# Properties predicted by machine learning for real and hypothetical materials (not first-principles results)

[ML-r2SCAN+U] Ni17O4(PO6)2(PO4)4 [P2/m]: formation energy = -1.77 eV/atom
[ML-r2SCAN meta-GGA] amorphous Hf54Ta28Lu18 oxide (remark: a learned potential made the glass): static dielectric constant = 18.3